Rough figures, taken from calculations and perturbed at random

| crystal | system | method | result |
|---|---|---|---|
| β-Ga2O3 | single Ca atom replacing Ga and the Mg-on-Ga substitution on neighbouring sites | approximate HSE06 | thermodynamic 0/-1 level above the valence band 1.61 eV |
| c-Si | Si interstitial adjacent to Bi occupying one Si site | approximate HSE06 | transition level for +3/+1 relative to the VBM 0.42 eV |